Estimates for ideal, clean interfaces

Within estimated r2SCAN+rVV10, Nb2GaC(0001) on ZnSe(111)A (remark: this method failed a lab check: work of separation) is found to have a work of separation of 2.27 J m-2.